Rough figures, taken from calculations and perturbed at random

Crystal & Case & Functional & Diffusion barrier (in all three dimensions) [eV] \\
\hline
BN & substitutional Ca on the B sublattice diffusing with a B vacancy, q = -4, zinc-blende & approximate HSE06 & 3.61 \\